According to ML-r²SCAN, tetragonal LaRe₂Ti₃(210) (P4/mmm, No. 123) has an adsorption energy of OH by r2SCAN of -2.41 eV.

At the ML-RPBE level, monoclinic molybdenum diselenide(201̄) (C2/m, No. 12) shows an adsorption energy of OH by RPBE of 1.12 eV.